A fitted model's guesses for possibly hypothetical materials

We ran ML-r²SCAN on a (100)-oriented LiMgPdSn-type AlCoFeTi surface (from the bulk band edges) and found that its E_vac − E_CBM is 3.37 eV.
When the (021) surface of KCaVO4 (space group Cmcm) (from the bulk band edges) is calculated with ML-r²SCAN, the E_vac − E_CBM is 2.38 eV.
When the (110) surface of Ba8Rh7SbF40 (space group P-1) (from the bulk band edges) is calculated with ML-HSE, the E_vac − E_CBM is 3.76 eV.
We ran ML-r²SCAN+rVV10 on a (0001)-oriented InNa3K6Sb4 surface (space group P6_3/mmc, no. 194) (from the bulk band edges) and found that its E_vac − E_CBM is 1.69 eV.
When a (001)-oriented CuMg2CsS4 surface (space group Cmcm, no. 63) (from the bulk band edges) is calculated with ML-HSE, the E_vac − E_CBM is 3.24 eV.
When a (101)-oriented NbBa2O3N surface (space group Cmcm, no. 63) (from the bulk band edges) is calculated with ML-HSE, the E_vac − E_CBM is 1.99 eV.
We ran ML-HSE on a (101)-oriented Al2Ag2TeS3 surface (space group C2, no. 5) (from the bulk band edges) and found that its E_vac − E_CBM is 3.78 eV.
We ran ML-HSE on the (110) surface of Na5NbS5 (space group C2/m) (from the bulk band edges) and found that its E_vac − E_CBM is 3.13 eV.
When a (111)-oriented germanium monosulfide surface (space group Fm-3m, no. 225) (from the bulk band edges) is calculated with ML-r²SCAN+rVV10, the E_vac − E_CBM is 3.96 eV.
We ran ML-HSE on the (110) surface of VTaO4 (space group Cmcm) (from the bulk band edges) and found that its E_vac − E_CBM is 4.12 eV.
When a (10-12)-oriented TlBO3 surface (space group P6_3/mmc, no. 194) (from the bulk band edges) is calculated with ML-r²SCAN, the E_vac − E_CBM is 5.79 eV.
When a (100)-oriented ordered AlAs0.875P0.125 surface (space group F-43m, no. 216) (from the bulk band edges) is calculated with ML-r²SCAN+rVV10, the E_vac − E_CBM is 3.95 eV.
We ran ML-r²SCAN+rVV10 on a (110)-oriented Al2GeTe surface (space group I-42d, no. 122) (from the bulk band edges) and found that its E_vac − E_CBM is 3.75 eV.
We ran ML-r²SCAN on the (110) surface of ZnAl2S4 (space group Pnma) (from the bulk band edges) and found that its E_vac − E_CBM is 4.02 eV.
We ran ML-r²SCAN on a (010)-oriented ZnBa10TeAs4O23 surface (space group Cmc2_1, no. 36) (from the bulk band edges) and found that its E_vac − E_CBM is 0.89 eV.
We ran ML-r²SCAN+rVV10 on a (100)-oriented germania surface (space group Ibam, no. 72) (from the bulk band edges) and found that its E_vac − E_CBM is 5.10 eV.
When a (100)-oriented yttrium(III) selenide surface (space group Fddd, no. 70) (from the bulk band edges) is calculated with ML-r²SCAN+rVV10, the E_vac − E_CBM is 3.93 eV.
We ran ML-HSE on the (111) surface of Bi2CdTe4 (space group Fd-3m) (from the bulk band edges) and found that its E_vac − E_CBM is 4.09 eV.
When a (100)-oriented Sr4As2O surface (space group I4/mmm, no. 139) (from the bulk band edges) is calculated with ML-r²SCAN+rVV10, the E_vac − E_CBM is 1.31 eV.
When a (001)-oriented Sn2Mg2AsP3 surface (space group C2, no. 5) (from the bulk band edges) is calculated with ML-HSE, the E_vac − E_CBM is 3.22 eV.
We ran ML-HSE on a (010)-oriented NbInPb4O8 surface (space group Cmmm, no. 65) (from the bulk band edges) and found that its E_vac − E_CBM is 2.55 eV.
When a (010)-oriented aluminium sulfide surface (space group Imm2, no. 44) (from the bulk band edges) is calculated with ML-HSE, the E_vac − E_CBM is 3.68 eV.
When a (110)-oriented C12H8INO2 surface (space group Fdd2, no. 43) (from the bulk band edges) is calculated with ML-HSE, the E_vac − E_CBM is 3.21 eV.
We ran ML-HSE on the (221) surface of Cs2KIrCl6 (space group Fm-3m) (from the bulk band edges) and found that its E_vac − E_CBM is 2.60 eV.
We ran ML-HSE on the (011) surface of Sn4(C2O4)(AsO4)2 (space group P21/c) (from the bulk band edges) and found that its E_vac − E_CBM is 3.64 eV.
When the (10-1) surface of RuW2Se4 (space group P-1) (from the bulk band edges) is calculated with ML-r²SCAN, the E_vac − E_CBM is 4.37 eV.
When a (100)-oriented TiCa6O8 surface (space group Fm-3m, no. 225) (from the bulk band edges) is calculated with ML-r²SCAN, the E_vac − E_CBM is 0.93 eV.
We ran ML-r²SCAN+rVV10 on a (010)-oriented NbGaRb2As4 surface (space group Fddd, no. 70) (from the bulk band edges) and found that its E_vac − E_CBM is 2.39 eV.
When a (100)-oriented Ho2Na3Rb3F12 surface (space group F-43m, no. 216) (from the bulk band edges) is calculated with ML-r²SCAN+rVV10 (remark: 4f levels left out), the E_vac − E_CBM is 0.26 eV.
When a (11-1)-oriented IrNiSr3O6 surface (space group C2/c, no. 15) (from the bulk band edges) is calculated with ML-HSE, the E_vac − E_CBM is 1.88 eV.
We ran ML-HSE on the (100) surface of Cs6GaAs3 (space group P21/m) (from the bulk band edges) and found that its E_vac − E_CBM is 0.59 eV.